Output of a DFT surrogate for known or invented materials (not calculations)

Calculations on Cs2In2As2O in C2/m with ML-r²SCAN + SOC yield a spin-orbit-induced spin splitting in the valence band of 0.0 meV.
With ML-r²SCAN+rVV10, we obtain for Fm-3m KBr(100) on Fm-3m HfO2(111) a minimum atom–atom distance between film and substrate of 2.8 Å.
Calculations on Hf-B-Cr amorphous alloy (29 at.% B and 19 at.% Cr, balance Hf) with ML-r²SCAN (remark: a learned potential made the glass) yield an average bond length d<sub>avg</sub> of 2.78 Å.
With ML-HSE, we obtain for Mg<sub>2</sub>Zr<sub>3</sub>Zn<sub>4</sub>O<sub>12</sub> in Pmm2, No. 25 an optical anisotropy Δn of 0.04.
With ML-r²SCAN, we obtain for RhCo<sub>3</sub>In<sub>2</sub> in P6/mmm, No. 191 a max. plasma freq. of 4.6 eV.
With ML-r²SCAN+rVV10, we obtain for La3AsP2 in P-62m a transverse wave speed c<sub>T</sub> of 2.8 km/s.
With ML-r²SCAN+rVV10, we obtain for the V-terminated V<sub>2</sub>AlC(0001)–CuAu(101) interface (remark: this method failed a lab check) a Young's contact angle of 0 deg.
With ML-r²SCAN+rVV10, we obtain for KBGeS<sub>4</sub> in I-4, No. 82 (at T = 300 K) a volumetric heat capacity at constant volume of 1.5 MJ/(m³ K).
Calculations on Y5BiP4 in Cc with ML-r²SCAN+rVV10 yield a V/N of 24 A^3/atom.
Calculations on Mg<sub>2</sub>SnPBr<sub>3</sub> in P2<sub>1</sub>/m, No. 11 with ML-r²SCAN yield a r2SCAN gap without SOC of 1.3 eV.
Calculations on the (001) surface of Na3Cu2Cl7 in Ccce with ML-r²SCAN+rVV10 yield a predicted surface gap of 0.7 eV.
With ML-r²SCAN+rVV10, we obtain for ZrSb in P6<sub>3</sub>/mmc, No. 194 a ρ<sub>calc</sub> of 7.1 g/cc.
With ML-r²SCAN, we obtain for SbRhAl<sub>11</sub> in Cmcm, No. 63 an imaginary part of the interband dielectric function at 3 eV of 15.
With ML-r²SCAN, we obtain for LaPrCu<sub>2</sub>O<sub>2</sub> in P3m1, No. 156 an energy of the lowest-lying plasmon of 9 eV.
With ML-r²SCAN shifted to the HSE06 gap, we obtain for Rb4CdU3O12 in Im-3m a birefringence value (Δn) at λ = 589 nm of 0.008.
Calculations on La3WO7 in P212121 (at 300 K) with ML-r²SCAN+U yield an anharmonic phonon linewidth as a percentage of phonon frequency (weighted by heat capacity) of 3.6.